A fitted model's guesses for real and hypothetical materials.

InCd$_{2}$AgSe$_{4}$ (space group I-42m, no. 121), Pr dopant on a Cd site | ML-DFT-HSE06 (remark: further charges may be stable; 4f levels left out) | (+/0) charge transition level above the VBM 1.20 eV
CdCu$_{2}$GeTe$_{3}$S (space group Cm, no. 8), Co dopant on a Cu site | ML-r2SCAN+rVV10 with HSE06 band edges (remark: further charges may be stable) | (+/0) charge transition level above the VBM 0.43 eV